Neural-network predictions for possibly hypothetical materials (not calculations):

According to ML-HSE06 + SOC, the interface of Hg<sub>0.4375</sub>Mg<sub>0.5625</sub>S<sub>0.5</sub>Se<sub>0.5</sub> with In<sub>0.1875</sub>Al<sub>0.0625</sub>Ga<sub>0.75</sub>As<sub>0.5</sub>Sb<sub>0.5</sub>, strained to In<sub>0.625</sub>Al<sub>0.375</sub>As (001) (remark: this method failed a lab check) has a conduction band offset (second layer relative to the first layer) of 0.33 eV. According to ML-r²SCAN, TiNb<sub>2</sub>Ge<sub>2</sub> (space group #127) has an estimated E<sub>g</sub> of 0.00 eV. At the ML-r2SCAN with HSE06 band edges level, GaN(0001) covered by Ti<sub>2</sub>Pd<sub>3</sub> (remark: this method failed a lab check) shows a Schottky barrier height for electrons of 0.58 eV. At the ML-HSE06 + SOC level, the interface of InGaN (In content 31.25%) with AlGaN (Al content 75%), strained to Al<sub>0.25</sub>Ga<sub>0.75</sub>N (0001) (remark: this method failed a lab check) shows a conduction band offset (second layer relative to the first layer) of 1.72 eV. At the ML model of a dielectric-dependent hybrid + SOC level, the interface of β-(In<sub>0.125</sub>Ga<sub>0.875</sub>)<sub>2</sub>O<sub>3</sub> with β-Al<sub>0.75</sub>Sc<sub>0.25</sub>GaO<sub>3</sub>, strained to β-Al<sub>0.5</sub>Ga<sub>1.5</sub>O<sub>3</sub> (−201) (remark: this method failed a lab check) shows a conduction band offset (second layer relative to the first layer) of 0.93 eV. According to ML-r²SCAN, Rb3HoI6 (space group P31m) has a rigidity modulus of 3.79 GPa. At the ML-r2SCAN+U level, Sr<sub>2</sub>Sn<sub>3</sub>O<sub>8</sub> (space group #12) shows a compression modulus of 116 GPa. According to ML-RPBE, LaCoGe (10-10) (space group #189) has a H adsorption energy (RPBE) of -0.58 eV. At the ML-r²SCAN level, NaCaScMoO<sub>6</sub> (100) (space group #216) shows an ionization energy of 5.29 eV. At the ML-DD-RSH-CAM level, W on Nb's site in Cu3NbS4 (space group P-43m) (remark: further charges may be stable) shows a donor level (1+/0) above E<sub>v</sub> of 1.98 eV. At the ML-r2SCAN+rVV10 level, amorphous Se45Bi36Y19 oxynitride with 47% N (remark: a learned potential made the glass) shows a mass density (ρ) of 6.10 g/cm3. According to ML-RPBE, Sc<sub>6</sub>Cu<sub>2</sub>NiGe<sub>6</sub> (001) (space group #12) has a N adsorption energy (RPBE) of -0.47 eV.